Predictions of a model fitted to DFT for known or invented materials (not first-principles results).

crystal & symmetry & case & method & remark & result \\
\hline
AsAuSi & No. 62 & - & ML-DFT-r2SCAN & - & interband ε2 (2 eV) 16.6 \\
CaHf$_{2}$Sn$_{4}$ & No. 139 & - & ML-DFT-r2SCAN & - & lowest plasma frequency 3.37 eV \\
Sn(100)/NbN(110) (rock salt structure) & - & - & ML-r2SCAN+rVV10 & this method failed a lab check & work of adhesion (at most twice the metal's surface energy) 1.18 J/m² \\
LiBeAsO4 & I-4 & (100) surface & ML-DFT-r2SCAN & - & filled surface states above valence top 1.29 eV \\